Output of a DFT surrogate for real and hypothetical materials (not simulated directly)

Calculations on tetragonal PdRuPtRh9 [P4/n] with ML-r²SCAN yield a formation energy from the elements of 0.01 eV per atom.

Calculations on SrCa3Sb2S2I2O4 [P21/m] with ML-r2SCAN+rVV10 yield an average electron effective mass of 0.68 m0.